Properties predicted by machine learning

At the ML-r2SCAN level, amorphous Al63Si37 oxynitride with 35% N (remark: a learned potential made the glass) shows a predicted band gap including tail states of 3.33 eV.